Predictions of a model fitted to DFT for materials that may not exist (not first-principles results)

With ML-r2SCANh, we obtain for RbTaO3 (rubidium tantalate) [R-3c, no. 167] (remark: without LO-TO splitting) a maximum zone-center phonon frequency (no LO-TO splitting) of 858 cm-1.
With ML-r²SCAN, we obtain for Gd3ONS2 [C2/m] (remark: without LO-TO splitting) a maximum zone-center phonon frequency (no LO-TO splitting) of 599 cm-1.
Calculations on SnMn2F8 [P1, no. 1] with ML-r2SCAN+U (remark: without LO-TO splitting) yield a maximum zone-center phonon frequency (no LO-TO splitting) of 591 cm-1.
Calculations on Sn2Ti4C [I4/mmm, no. 139] with ML-r2SCAN+rVV10 (remark: without LO-TO splitting) yield a maximum zone-center phonon frequency (no LO-TO splitting) of 620 cm-1.
Calculations on Hf2Al3VO11 [R3] with ML-r2SCANh (remark: without LO-TO splitting) yield a maximum zone-center phonon frequency (no LO-TO splitting) of 855 cm-1.
Calculations on Sc3AsS7 [C2221] with ML-r²SCAN (remark: without LO-TO splitting) yield a maximum zone-center phonon frequency (no LO-TO splitting) of 422 cm-1.
With ML-r2SCAN+rVV10, we obtain for CaNa2Ge2Se6 [P21, no. 4] (remark: without LO-TO splitting) a maximum zone-center phonon frequency (no LO-TO splitting) of 316 cm-1.
With ML-r2SCAN+U, we obtain for Sr4SnB4PbO12 [Iba2, no. 45] (remark: without LO-TO splitting) a maximum zone-center phonon frequency (no LO-TO splitting) of 1388 cm-1.
Calculations on Sc4InGe9W3N23 [P-6m2, no. 187] with ML-r²SCAN (remark: without LO-TO splitting) yield a maximum zone-center phonon frequency (no LO-TO splitting) of 950 cm-1.
With ML-r2SCAN+U, we obtain for UK2Br6 [P-3m1, no. 164] (remark: without LO-TO splitting) a maximum zone-center phonon frequency (no LO-TO splitting) of 204 cm-1.
With ML-r²SCAN, we obtain for Ag4DySr4Sb3Se8S4 [Cmcm, no. 63] (remark: without LO-TO splitting) a maximum zone-center phonon frequency (no LO-TO splitting) of 300 cm-1.
Calculations on Ni3VCa2IO11 [C2/c, no. 15] with ML-r²SCAN (remark: without LO-TO splitting) yield a maximum zone-center phonon frequency (no LO-TO splitting) of 826 cm-1.
With ML-r2SCAN+U+rVV10, we obtain for W2V3KCl10O5 [P-3m1, no. 164] (remark: without LO-TO splitting) a maximum zone-center phonon frequency (no LO-TO splitting) of 902 cm-1.
Calculations on TaAc2NaO6 [Pm-3n, no. 223] with ML-r²SCAN (remark: without LO-TO splitting) yield a maximum zone-center phonon frequency (no LO-TO splitting) of 765 cm-1.
Calculations on Tb2BaSe4 [Pnma, no. 62] with ML-r²SCAN (remark: without LO-TO splitting) yield a maximum zone-center phonon frequency (no LO-TO splitting) of 206 cm-1.
With ML-r²SCAN, we obtain for LiGd2YBiAuO8 [P-1] (remark: without LO-TO splitting) a maximum zone-center phonon frequency (no LO-TO splitting) of 633 cm-1.
Calculations on ThSO6H2 [P1, no. 1] with ML-r²SCAN (remark: without LO-TO splitting) yield a maximum zone-center phonon frequency (no LO-TO splitting) of 3706 cm-1.
With ML-HSE06+D3, we obtain for AsSeBr [R3m, no. 160] (remark: without LO-TO splitting) a maximum zone-center phonon frequency (no LO-TO splitting) of 276 cm-1.
Calculations on Al6Na2Ba3Si3P9 [P63/mmc, no. 194] with ML-r²SCAN (remark: without LO-TO splitting) yield a maximum zone-center phonon frequency (no LO-TO splitting) of 493 cm-1.
Calculations on CaTiSnGeRu4 [I41/amd, no. 141] with ML-r2SCAN+rVV10 (remark: without LO-TO splitting) yield a maximum zone-center phonon frequency (no LO-TO splitting) of 296 cm-1.
With ML-r2SCANh, we obtain for Ba3B2O6 [I4/mmm, no. 139] (remark: without LO-TO splitting) a maximum zone-center phonon frequency (no LO-TO splitting) of 1232 cm-1.
With ML-r2SCAN+U, we obtain for FeLu2Ba3K3O12 [Pnma, no. 62] (remark: without LO-TO splitting) a maximum zone-center phonon frequency (no LO-TO splitting) of 788 cm-1.
Calculations on Sn2CoHo2Se2O14 [C2221, no. 20] with ML-r2SCAN+U (remark: without LO-TO splitting) yield a maximum zone-center phonon frequency (no LO-TO splitting) of 810 cm-1.
Calculations on Hg3SrTe4 [P-43m, no. 215] with ML-r2SCAN+rVV10 (remark: without LO-TO splitting) yield a maximum zone-center phonon frequency (no LO-TO splitting) of 157 cm-1.